Estimates, from a fitted model

# ML-estimated thermal conductivity [W/(m K)]; ML-estimated elastic modulus [GPa]; ML-estimated Knoop hardness [GPa]
Yb3Ga5O12: 5.9 220 13.8
Te3As4: 1.1 57 1.03
Mn2PHO5: 2.6 90 4.25
Bi2Zn2Yb: 1.9 50 1.70
Be3GaSb3: 11 110 5.1
scandium tantalate: 5.1 230 8.4
Sn5Ag9K: 22 52 2.18
Mg2BaAs2: 4.9 80 4.06